Neural-network predictions for known or invented materials:

We ran ML-r²SCAN on Al/Ca site exchange in CaAl2O4 (P21/m, #11) (charge: 0) and found that its energy to exchange two nearby atoms is 4.76 eV.

When H and Pd on each other's sites in K2PdH6 (Fm-3m) (charge: 0) is calculated with ML-r²SCAN, the energy to exchange two nearby atoms is 2.99 eV.

When Y/Ni site exchange in Y7Ni2S2 (Imm2, #44) (charge: 0) is calculated with ML-r²SCAN, the energy to exchange two nearby atoms is 3.13 eV.

We ran ML-r²SCAN on Bi/Co site exchange in ScCoBi (F-43m, #216) (charge: 0) and found that its energy to exchange two nearby atoms is 2.49 eV.